These calculated values have been blurred a little, so none is exact.

Here the conduction band discontinuity ΔE_c (positive if higher in Cs2Se3) for CaGeN2(100) with a Cs2Se3(110) overlayer is given by approximate r²SCAN+rVV10 with HSE06 band edges as -2.9 eV.
The short answer is that the approximate r²SCAN+rVV10 with HSE06 band edges conduction band discontinuity ΔE_c (positive if higher in LaP) for GaSb(100) with a LaP(100) overlayer is about -1.26 eV.
Question: For C2/c Y2MoO6(010) on P63mc AlN(11-20), what is the conduction band discontinuity ΔE_c (positive if higher in Y2MoO6) in approximate r²SCAN+rVV10 with HSE06 band edges? Answer: -2.8 eV.
At the approximate r²SCAN+rVV10 with HSE06 band edges level, the conduction band discontinuity ΔE_c (positive if higher in PbTiO3) for ZnAs2(100) with a tetragonal PbTiO3(100) overlayer is -0.20 eV.
Evaluating the conduction band discontinuity ΔE_c (positive if higher in GeS) for Al5C3N(0001) with a GeS(100) overlayer with approximate r²SCAN+rVV10 with HSE06 band edges gives about -0.9 eV.
Note on P-3m1 SrZn2As2(10-11) on P-4m2 AlGaAs2(100) [zincblende (110)]: conduction band discontinuity ΔE_c (positive if higher in SrZn2As2) with approximate r²SCAN+rVV10 with HSE06 band edges is 0.38 eV.
The predicted conduction band discontinuity ΔE_c (positive if higher in Bi2In4S9) for HgF2(110) with a Bi2In4S9(001) overlayer, using approximate r²SCAN+rVV10 with HSE06 band edges, is about 2.04 eV.
The approximate r²SCAN+rVV10 with HSE06 band edges number for the conduction band discontinuity ΔE_c (positive if higher in CuGaSe2) of I-42d CuGaSe2(110) on Pnma GdGaO3(001) (remark: 4f levels left out) is about -1.69 eV.
Evaluating the conduction band discontinuity ΔE_c (positive if higher in Ge) for WSe2(0001) with a Ge(100) overlayer with approximate r²SCAN+rVV10 with HSE06 band edges gives about 0.42 eV.
The approximate r²SCAN+rVV10 with HSE06 band edges result for the conduction band discontinuity ΔE_c (positive if higher in AgInTe2) of I-42d AgInTe2(001) on P63mc CdS(10-10) is -1.0 eV.
If you need the conduction band discontinuity ΔE_c (positive if higher in Ga2O3) for MgSe(100) with a monoclinic Ga2O3(100) overlayer, approximate r²SCAN+rVV10 with HSE06 band edges gives -1.05 eV.
[approximate r²SCAN+rVV10 with HSE06 band edges] The conduction band discontinuity ΔE_c (positive if higher in RbSmSe2) for CdTe(110) with a RbSmSe2(10-14) overlayer (remark: 4f levels left out) is 0.4 eV.
The predicted conduction band discontinuity ΔE_c (positive if higher in RuAs2) for Pnnm RuAs2(001) on P63mc ZnO(10-10), using approximate r²SCAN+rVV10 with HSE06 band edges, is 0.79 eV.
The table lists the approximate r²SCAN+rVV10 with HSE06 band edges conduction band discontinuity ΔE_c (positive if higher in YScO3) for Pnma YScO3(001) on F-43m GaAs(110) as 2.45 eV.
